{"formula": "junction between Ga0.25In0.75As and Zn0.6875Mg0.3125S0.125Se0.875, coherently strained to (001)-oriented In0.5Al0.5As", "xc": "ML-HSE06+SOC", "remark": "this method failed a lab check", "electron barrier from In0.75Ga0.25As into Zn0.6875Mg0.3125S0.125Se0.875 [eV]": 0.83}
{"formula": "Ge/In0.0625Al0.9375P on Si0.75Ge0.25(001)", "xc": "ML-HSE06+SOC", "remark": "this method failed a lab check", "electron barrier from Ge into In0.0625Al0.9375P [eV]": -0.43}
{"formula": "In0.4375Al0.5625As/In0.0625Al0.9375As on GaAs(110)", "xc": "ML-HSE06+SOC", "remark": "this method failed a lab check", "electron barrier from In0.4375Al0.5625As into In0.0625Al0.9375As [eV]": 0.03}
{"formula": "junction between In0.3125Ga0.6875As0.4375P0.5625 and GaAs, coherently strained to (110)-oriented AlSb", "xc": "ML-HSE06+SOC", "remark": "this method failed a lab check", "electron barrier from In0.3125Ga0.6875As0.4375P0.5625 into GaAs [eV]": -0.10}
{"formula": "junction between In0.3125Ga0.6875As0.375P0.625 and Al0.5Ga0.5As0.75P0.25, coherently strained to (001)-oriented AlSb", "xc": "ML-HSE06+SOC", "remark": "this method failed a lab check", "electron barrier from In0.3125Ga0.6875As0.375P0.625 into Al0.5Ga0.5As0.75P0.25 [eV]": 0.31}
{"formula": "junction between Ga0.5625In0.4375Sb and In0.125Al0.875As0.5625Sb0.4375, coherently strained to (001)-oriented InAs", "xc": "ML-HSE06+SOC", "remark": "this method failed a lab check", "electron barrier from In0.4375Ga0.5625Sb into In0.125Al0.875As0.5625Sb0.4375 [eV]": 0.27}
{"formula": "junction between AlSb0.125As0.875 and ZnSe0.375S0.625, coherently strained to (001)-oriented Zn0.9375Cd0.0625S", "xc": "ML-HSE06+SOC", "remark": "this method failed a lab check", "electron barrier from AlAs0.875Sb0.125 into ZnS0.625Se0.375 [eV]": 0.41}
{"formula": "junction between GaP0.25As0.75 and Al0.1875Ga0.8125As0.8125P0.1875, coherently strained to (001)-oriented Si0.375Ge0.625", "xc": "ML-HSE06+SOC", "remark": "this method failed a lab check", "electron barrier from GaAs0.75P0.25 into Al0.1875Ga0.8125As0.8125P0.1875 [eV]": 0.06}
{"formula": "junction between Ga0.8125In0.1875P and Ga0.3125Al0.6875P, coherently strained to (001)-oriented Al0.4375Ga0.5625P", "xc": "ML-HSE06+SOC", "remark": "this method failed a lab check", "electron barrier from In0.1875Ga0.8125P into Al0.6875Ga0.3125P [eV]": -0.36}
{"formula": "GaAs0.875P0.125/In0.125Al0.875As on Ge(110)", "xc": "ML-HSE06+SOC", "remark": "this method failed a lab check", "electron barrier from GaAs0.875P0.125 into In0.125Al0.875As [eV]": 0.05}
{"formula": "junction between In0.625Ga0.375As0.6875P0.3125 and Al0.5In0.5Sb, coherently strained to (001)-oriented InAs", "xc": "ML-HSE06+SOC", "remark": "this method failed a lab check", "electron barrier from In0.625Ga0.375As0.6875P0.3125 into In0.5Al0.5Sb [eV]": 1.11}
{"formula": "junction between Zn0.9375Hg0.0625Te and AlSb, coherently strained to (001)-oriented GaSb", "xc": "ML-HSE06+SOC", "remark": "this method failed a lab check", "electron barrier from Hg0.0625Zn0.9375Te into AlSb [eV]": 0.04}
{"formula": "junction between Al0.125In0.875P and Al0.8125Ga0.1875As0.5Sb0.5, coherently strained to (001)-oriented GaAs", "xc": "ML-HSE06+SOC", "remark": "this method failed a lab check", "electron barrier from In0.875Al0.125P into Al0.8125Ga0.1875As0.5Sb0.5 [eV]": 0.13}
{"formula": "ZnTe/Al0.375Ga0.625Sb on GaSb(001)", "xc": "ML-HSE06+SOC", "remark": "this method failed a lab check", "electron barrier from ZnTe into Al0.375Ga0.625Sb [eV]": -0.28}
{"formula": "junction between In0.25Ga0.75As0.25Sb0.75 and Ga0.4375In0.5625As, coherently strained to (001)-oriented GaAs", "xc": "ML-HSE06+SOC", "remark": "this method failed a lab check", "electron barrier from In0.25Ga0.75As0.25Sb0.75 into In0.5625Ga0.4375As [eV]": -0.41}
{"formula": "junction between Mg0.25Zn0.75Se and Ge, coherently strained to (001)-oriented Si0.75Ge0.25", "xc": "ML-HSE06+SOC", "remark": "this method failed a lab check", "electron barrier from Zn0.75Mg0.25Se into Ge [eV]": 0.01}
{"formula": "junction between Mg0.5625Zn0.4375Se and Ga0.0625In0.9375As, coherently strained to (001)-oriented InP", "xc": "ML-HSE06+SOC", "remark": "this method failed a lab check", "electron barrier from Zn0.4375Mg0.5625Se into In0.9375Ga0.0625As [eV]": -1.02}
{"formula": "junction between In0.3125Al0.6875P0.875Sb0.125 and GaP0.4375As0.5625, coherently strained to (110)-oriented AlAs", "xc": "ML-HSE06+SOC", "remark": "this method failed a lab check", "electron barrier from In0.3125Al0.6875P0.875Sb0.125 into GaAs0.5625P0.4375 [eV]": 0.07}
{"formula": "junction between GaSb0.1875P0.8125 and GaSb0.4375As0.5625, coherently strained to (001)-oriented GaAs", "xc": "ML-HSE06+SOC", "remark": "this method failed a lab check", "electron barrier from GaP0.8125Sb0.1875 into GaAs0.5625Sb0.4375 [eV]": -0.03}
{"formula": "junction between Mg0.625Cd0.375Te and Hg0.6875Zn0.0625Cd0.25Te, coherently strained to (001)-oriented CdTe", "xc": "ML-HSE06+SOC", "remark": "this method failed a lab check", "electron barrier from Cd0.375Mg0.625Te into Hg0.6875Zn0.0625Cd0.25Te [eV]": -1.37}
{"formula": "junction between AlN and Ga0.875In0.125N, coherently strained to (0001)-oriented GaN", "xc": "ML-HSE06+SOC", "remark": "this method failed a lab check", "electron barrier from AlN into In0.125Ga0.875N [eV]": -1.58}
{"formula": "junction between Ga0.125In0.875As and Zn0.25Mg0.75Se0.75Te0.25, coherently strained to (001)-oriented InP", "xc": "ML-HSE06+SOC", "remark": "this method failed a lab check", "electron barrier from In0.875Ga0.125As into Zn0.25Mg0.75Se0.75Te0.25 [eV]": 1.13}
{"formula": "junction between Ga0.4375Al0.5625Sb and Al0.75In0.25Sb, coherently strained to (001)-oriented InAs", "xc": "ML-HSE06+SOC", "remark": "this method failed a lab check", "electron barrier from Al0.5625Ga0.4375Sb into In0.25Al0.75Sb [eV]": -0.01}
{"formula": "junction between GaSb0.375As0.625 and Al0.4375In0.5625As, coherently strained to (001)-oriented InAs", "xc": "ML-HSE06+SOC", "remark": "this method failed a lab check", "electron barrier from GaAs0.625Sb0.375 into In0.5625Al0.4375As [eV]": 0.18}